# Output of a DFT surrogate for known or invented materials (not first-principles results)

* ZrScSi (P4/nmm): ML-r2SCAN (remark: without LO-TO splitting) ω_max(Γ) 341 cm-1
* La3Gd13O24 (C2, No. 5): ML-r2SCAN (remark: without LO-TO splitting) ω_max(Γ) 559 cm-1
* Ca2NdHfO6 (P-1, No. 2): ML-r2SCAN+U (remark: without LO-TO splitting) ω_max(Γ) 714 cm-1
* double perovskite Ca2InNbO6: ML-r2SCANh (remark: without LO-TO splitting) ω_max(Γ) 792 cm-1
* MgPdTeO6 (P312, No. 149): ML-r2SCAN (remark: without LO-TO splitting) ω_max(Γ) 686 cm-1
* LiCoTeO4 (C2/c): ML-r2SCAN+U (remark: without LO-TO splitting) ω_max(Γ) 710 cm-1
* La2Ca2SbAsO2 (P4mm): ML-r2SCAN (remark: without LO-TO splitting) ω_max(Γ) 402 cm-1
* Ca2U2PdPtO12 (Imm2, No. 44): ML-r2SCAN (remark: without LO-TO splitting) ω_max(Γ) 770 cm-1
* ordered BaRaHf0.5Zr0.5Se4 (Pna2_1, No. 33): ML-r2SCAN (remark: without LO-TO splitting) ω_max(Γ) 259 cm-1
* YAgSnO3 (R-3m): ML-r2SCAN (remark: without LO-TO splitting) ω_max(Γ) 629 cm-1
* FrRb2F3 (Immm, No. 71): ML-r2SCAN (remark: without LO-TO splitting) ω_max(Γ) 227 cm-1
* MnP3Se8 (Cm, No. 8): ML-r2SCAN+U (remark: without LO-TO splitting) ω_max(Γ) 492 cm-1
* CaPbCdO2Cl2 (Cm, No. 8): ML-r2SCAN (remark: without LO-TO splitting) ω_max(Γ) 507 cm-1
* C9H9NO2S (P-1, No. 2): ML-HSE06 (remark: without LO-TO splitting) ω_max(Γ) 3269 cm-1
* BaCrFeP3O11 (C2, No. 5): ML-r2SCAN+U (remark: without LO-TO splitting) ω_max(Γ) 1192 cm-1
* Ag2SrMnO4 (P2/m, No. 10): ML-r2SCAN+U (remark: without LO-TO splitting) ω_max(Γ) 631 cm-1